P(010) (Cmce)/LaSb$_{5}$O$_{12}$(10$\bar{1}$4) (R$\bar{3}$m) interface | ML-r2SCAN+rVV10 with HSE06 band edges | VBO (P relative to LaSb$_{5}$O$_{12}$): 3.05 eV
Nb$_{2}$O$_{5}$(100) (C2/c)/Cs$_{2}$TeCl$_{6}$(100) (Fm$\bar{3}$m) interface | ML-r2SCAN+rVV10 with HSE06 band edges | VBO (Nb$_{2}$O$_{5}$ relative to Cs$_{2}$TeCl$_{6}$): -1.79 eV